# Neural-network predictions for real and hypothetical materials (not first-principles results)

1. magnesium monosulfide (Fm-3m, #225), phosphorus replacing sulfur: ML-HSE06 (remark: further charges may be stable) (-/0) CTL above the VBM 1.27 eV
2. ZnGa2GeN4 (I-42m, #121), iridium replacing gallium: ML-r2SCAN with HSE06 band edges (remark: further charges may be stable) (-/0) CTL above the VBM 2.66 eV
3. ZnGa2O4 (Pnma), Ni on Ga's site: ML-r2SCAN with HSE06 band edges (remark: further charges may be stable) (-/0) CTL above the VBM 2.09 eV
4. ordered Mg0.5Cd0.5SiP2 (I-4, #82), oxygen replacing phosphorus: ML-HSE06 (remark: further charges may be stable) (-/0) CTL above the VBM 1.50 eV